- AlLiS$_{4}$Zn$_{2}$ in I-4, no. 82, vacant S site (Va$_\text{S}$), in the growth that favours it most: ML-r2SCAN+rVV10 with HSE06 band edges (remark: further charges may be stable) defect formation energy E^f for a mid-gap Fermi level 2.18 eV
- Si in Cmcm, In on Si's site: an ML model of the study of a defect (r2SCAN, against HSE06's band edges) (remark: further charges may be stable) defect formation energy E$_{f}$ (E$_{F}$ at midgap, most favorable chemical potentials) 1.16 eV
- Ba$_{2}$LiN$_{4}$Re in P2$_{1}$/m, no. 11, Mo dopant on a Re site (Mo$_\text{Re}$), in the growth that favours it most: ML-r2SCAN with HSE06 band edges (remark: further charges may be stable) defect formation energy E^f for a mid-gap Fermi level 0.47 eV
- MgZnO2 in P3m1, N on O's site, in the growth that favours it most: ML-r2SCAN with HSE06 band edges (remark: further charges may be stable) defect formation energy E^f for a mid-gap Fermi level 2.63 eV